These calculated values have been blurred a little, so none is exact

alpha-Al2O3 [R-3c], C_Al-Y_Al pair by approximate HSE06 (remark: C_Al–Y_Al(-4) has rearranged away from the named sites; the host may rearrange around C_Al–Y_Al(-4); the host may rearrange around C_Al(-3)) => binding energy associated with C_Al(-3) + Y_Al(0) + e⁻ → C_Al–Y_Al(-4) 2.74 eV
monoclinic HfO2, F substituting for O and Si occupying one Hf site side by side by approximate HSE06 => binding energy of the complex formed via F_O(+1) + Si_Hf(-1) → F_O–Si_Hf(0) 0.19 eV
InGaZnO4 [P2/m], V_Ga vacancy paired with a vacant O site, an ordered alloy by approximate HSE06 (remark: the host may rearrange around v_Ga–v_O(+2); a lower state of v_Ga–v_O(+2) may be missing; the host may rearrange around v_Ga(0); v_Ga can rearrange into a lower defect) => binding energy of the pair in charge state +2 1.31 eV
rhombohedral LaAlO3, one Sr atom in place of a host La atom and the F_O substitutional defect on neighbouring sites by approximate HSE06 => binding energy (positive if they attract) (Fermi level at mid-gap) 0.3 eV
β-Ga2O3, C substituting for O and Cl at a site normally held by O on neighbouring sites by approximate HSE06 (remark: C_O–Cl_O(+5) may not be converged; the host may rearrange around C_O–Cl_O(+5)) => energy lowering upon pairing, C_O(+4) + Cl_O(+1) → C_O–Cl_O(+5) -0.79 eV
wurtzite AlN, Zn on the Al sublattice paired with substitutional C on the N site at nearest-neighbour distance by approximate HSE06 => Fermi-level-dependent binding energy at mid-gap -0.27 eV
Si-I, Au_Si-Se_Si complex by approximate HSE06 => stabilization energy of the pair in Au_Si(0) + Se_Si(+1) → Au_Si–Se_Si(+1) 1.28 eV
4H-SiC, P_C substitutional defect as a nearest neighbour of B substituting for C by approximate HSE06 => neutral complex dissociation energy 3.18 eV
HfZrO4 [Pc], Si at a site normally held by Hf in the first coordination shell of the H_i defect, an ordered alloy by approximate HSE06 => binding energy (positive if they attract) (Si_Hf(0) + H_i(-1) → Si_Hf–H_i(-1)) 1.9 eV
α-quartz SiO2, empty Si lattice site in the first coordination shell of a vacant O site by approximate HSE06 => binding energy with the Fermi level at mid-gap 5.2 eV
A-type La2O3, Zr on La's site next to a vacancy of O by approximate HSE06 => stabilization energy of the pair in Zr_La(+1) + v_O(+2) → Zr_La–v_O(+3) 0.67 eV
wurtzite GaN [P63mc], first-neighbour pair formed by a single C atom replacing N and a single Ga vacancy by approximate HSE06 (remark: C_N–v_Ga(+4) can rearrange into a lower defect; C_N–v_Ga can rearrange into a lower defect; the host may rearrange around C_N(+3)) => binding energy (positive if they attract) (C_N(+3) + v_Ga(+1) → C_N–v_Ga(+4)) 6.29 eV
monoclinic ZrO2 [P21/c], La substituting for Zr paired with a F atom at an interstitial site by approximate HSE06 (remark: the host may rearrange around La_Zr–F_i(0); the host may rearrange around F_i(0); F_i can rearrange into a lower defect) => binding energy (positive if they attract) (between neutral defects) 1.98 eV